A fitted model's guesses for possibly hypothetical materials (not calculations).

* dimolybdenum nitride (001) with a palladium(001) overlayer: ML-r2SCAN+rVV10 (remark: this method failed a lab check) adhesion energy Wad (capped at twice the metal's surface energy) 3.8 J/m^2
* W(110) on BaO-ended BaZrO3(001) (cubic perovskite structure): ML-r2SCAN+rVV10 (remark: this method failed a lab check) adhesion energy Wad (capped at twice the metal's surface energy) 1.0 J/m^2
* rhenium diboride (11−20) with a tantalum(110) overlayer: ML-r2SCAN+rVV10 (remark: this method failed a lab check) adhesion energy Wad (capped at twice the metal's surface energy) 6 J/m^2
* calcium tungstate (001) with a titanium aluminide (101) overlayer: ML-r2SCAN+rVV10 (remark: this method failed a lab check) adhesion energy Wad (capped at twice the metal's surface energy) 1.2 J/m^2
* Ni(111) on B-ended ScB2(0001) (aluminium diboride structure): ML-r2SCAN+rVV10 (remark: this method failed a lab check) adhesion energy Wad (capped at twice the metal's surface energy) 5 J/m^2
* ditantalum silicide (101) with an aluminum(001) overlayer: ML-r2SCAN+rVV10 (remark: this method failed a lab check) adhesion energy Wad (capped at twice the metal's surface energy) 2.3 J/m^2
* yttrium orthoaluminate (001) with a gallium(010) overlayer: ML-r2SCAN+rVV10 (remark: this method failed a lab check) adhesion energy Wad (capped at twice the metal's surface energy) 1.1 J/m^2
* cadmium fluoride (110) with a barium(110) overlayer: ML-r2SCAN+rVV10 (remark: this method failed a lab check) adhesion energy Wad (capped at twice the metal's surface energy) 0.9 J/m^2
* tantalum disilicide (11−21) with an aluminum(111) overlayer: ML-r2SCAN+rVV10 (remark: this method failed a lab check) adhesion energy Wad (capped at twice the metal's surface energy) 2.0 J/m^2
* lithium oxide (110) with a nickel(111) overlayer: ML-r2SCAN+rVV10 (remark: this method failed a lab check) adhesion energy Wad (capped at twice the metal's surface energy) 1.3 J/m^2
* zinc tungstate (010) with a titanium aluminide (101) overlayer: ML-r2SCAN+rVV10 (remark: this method failed a lab check) adhesion energy Wad (capped at twice the metal's surface energy) 1.7 J/m^2
* Ti-terminated lead titanate (100) with a gallium(010) overlayer: ML-r2SCAN+rVV10 (remark: this method failed a lab check) adhesion energy Wad (capped at twice the metal's surface energy) 0.9 J/m^2
* polar orthorhombic hafnia-type hafnium oxide (210) with a CuAu(101) overlayer: ML-r2SCAN+rVV10 (remark: this method failed a lab check) adhesion energy Wad (capped at twice the metal's surface energy) 1.1 J/m^2
* Sr-terminated strontium hafnate (101) with a lead(111) overlayer: ML-r2SCAN+rVV10 (remark: this method failed a lab check) adhesion energy Wad (capped at twice the metal's surface energy) 0.6 J/m^2
* TaN-terminated ditantalum nitride (11−21) with a tungsten(110) overlayer: ML-r2SCAN+rVV10 (remark: this method failed a lab check) adhesion energy Wad (capped at twice the metal's surface energy) 4.9 J/m^2
* iridium monosilicide (011) with a silver(001) overlayer: ML-r2SCAN+rVV10 (remark: this method failed a lab check) adhesion energy Wad (capped at twice the metal's surface energy) 2.3 J/m^2
* dinickel boride (101) with a palladium(111) overlayer: ML-r2SCAN+rVV10 (remark: this method failed a lab check) adhesion energy Wad (capped at twice the metal's surface energy) 3.7 J/m^2
* O-terminated PtCoO2(0001) with a niobium(110) overlayer: ML-r2SCAN+rVV10 (remark: this method failed a lab check) adhesion energy Wad (capped at twice the metal's surface energy) 4.9 J/m^2
* palladium silicide (11−21) with a ruthenium aluminide (110) overlayer: ML-r2SCAN+rVV10 (remark: this method failed a lab check) adhesion energy Wad (capped at twice the metal's surface energy) 3.7 J/m^2
* Pt(001) on NbSi2(0001) (C40 structure): ML-r2SCAN+rVV10 (remark: this method failed a lab check) adhesion energy Wad (capped at twice the metal's surface energy) 5 J/m^2
* tungsten dioxide (100) with a niobium(110) overlayer: ML-r2SCAN+rVV10 (remark: this method failed a lab check) adhesion energy Wad (capped at twice the metal's surface energy) 2.9 J/m^2
* yttrium orthoaluminate (010) with a Cu3Au(111) overlayer: ML-r2SCAN+rVV10 (remark: this method failed a lab check) adhesion energy Wad (capped at twice the metal's surface energy) 1.7 J/m^2
* Ag(001) on Pd2Si(0001) (Fe2P structure): ML-r2SCAN+rVV10 (remark: this method failed a lab check) adhesion energy Wad (capped at twice the metal's surface energy) 2.3 J/m^2
* B-terminated rhenium diboride (0001) with a nickel(001) overlayer: ML-r2SCAN+rVV10 (remark: this method failed a lab check) adhesion energy Wad (capped at twice the metal's surface energy) 4.0 J/m^2
* 4H-type silicon carbide (11−20) with a tungsten(110) overlayer: ML-r2SCAN+rVV10 (remark: this method failed a lab check) adhesion energy Wad (capped at twice the metal's surface energy) 3.9 J/m^2
* polar orthorhombic hafnia-type hafnium oxide (110) with a cobalt(0001) overlayer: ML-r2SCAN+rVV10 (remark: this method failed a lab check) adhesion energy Wad (capped at twice the metal's surface energy) 1.7 J/m^2
* RuAl(110) on YAlO3(100) (orthorhombic perovskite structure): ML-r2SCAN+rVV10 (remark: this method failed a lab check) adhesion energy Wad (capped at twice the metal's surface energy) 1.6 J/m^2
* molybdenum monoboride (112) with a copper(111) overlayer: ML-r2SCAN+rVV10 (remark: this method failed a lab check) adhesion energy Wad (capped at twice the metal's surface energy) 3.6 J/m^2
* Hf(0001) on CaZrO3(001) (orthorhombic perovskite structure): ML-r2SCAN+rVV10 (remark: this method failed a lab check) adhesion energy Wad (capped at twice the metal's surface energy) 2.2 J/m^2
* potassium bromide (001) with a potassium(110) overlayer: ML-r2SCAN+rVV10 (remark: this method failed a lab check) adhesion energy Wad (capped at twice the metal's surface energy) 0.19 J/m^2
* magnesium silicon nitride (010) with a tin(100) overlayer: ML-r2SCAN+rVV10 (remark: this method failed a lab check) adhesion energy Wad (capped at twice the metal's surface energy) 0.9 J/m^2
* Hf(0001) on LiGaO2(010) (β-NaFeO2 structure): ML-r2SCAN+rVV10 (remark: this method failed a lab check) adhesion energy Wad (capped at twice the metal's surface energy) 2.9 J/m^2